tetragonal Li2CdSnS4 in I-4, V_S⁰ defect, S-rich | ML-HSE06 | formation energy E_f: 2.0 eV
monoclinic Hg2ZnO2 in C2, V_O⁰ defect, O-rich | ML-r²SCAN | formation energy E_f: 2.0 eV